crystal	symmetry	functional	high-frequency dielectric constant (HSE06)
HGdTi$_2$O$_6$	Pmn2$_1$, orthorhombic	ML-HSE06, on the structure from r²SCAN	4.8